These calculated values have been blurred a little, so none is exact

approximate hybrid DFT (HSE06) predicts that the H_i-V_Si complex in alpha-quartz SiO2 in No. 154 has a binding energy (positive if they attract) (v_Si(-1) + H_i(+1) → v_Si–H_i(0)) of 4.01 eV.